Estimates, from a fitted model

# ML-estimated θ_D [K]; ML-estimated highest zone-centre phonon frequency [cm^-1]; ML-estimated formation enthalpy [eV per atom]; ML-estimated thermal conductivity [W/(m K)]; ML-estimated bulk modulus [GPa]
Re0.09Mo0.91 [P42/mnm]: 440, 280, -0.01, 53, 277
TiSiTe3: 200, 529, -0.55, 1.47, 34.5
SrSnRh: 230, 187, -0.66, 15.9, 55
ScIrZn: 290, 274, -0.72, 25.5, 147
LuCrSb: 240, 212, -0.58, 3.23, 75
La3Ni2B2O3: 350, 800, -2.04, 13.7, 130
half-Heusler DySbPt: 250, 159, -1.28, 3.17, 117
GeFeGa2S6: 290, 432, -0.74, 2.18, 41.9
Te2Pd3Sn5: 200, 174, -0.46, 16.1, 80
V0.1B2Mo0.9: 810, 896, -0.45, 54, 289
CoNbSi: 560, 446, -0.70, 10.8, 220
Ba3Li4Sb4: 230, 317, -0.97, 1.59, 33.7
Cu3Ta(SeO3)2O2I: 260, 834, -1.28, 1.19, 44.4
LaCo0.49Nb0.51O3: 420, 732, -3.11, 2.01, 151
MgVCo2Sb2 [Pmn21]: 340, 326, -0.32, 3.60, 102
TiNi2Ag: 330, 264, -0.24, 36.3, 156
LaBiSTeO: 200, 443, -1.76, 1.16, 53
K2Ti2Sb2O: 190, 530, -1.23, 1.79, 40.2
NiI [#198]: 160, 234, -0.23, 9.5, 30.5
Sb7S3: 210, 247, -0.16, 1.17, 39.9
Cu2Pd: 310, 235, -0.11, 215, 156
Yb3ZrSb5: 210, 197, -0.99, 6.6, 67
BaAl0.86Ga0.14Ge: 260, 358, -0.58, 6.6, 46.7
KPt2S4: 200, 397, -0.61, 4.22, 38.4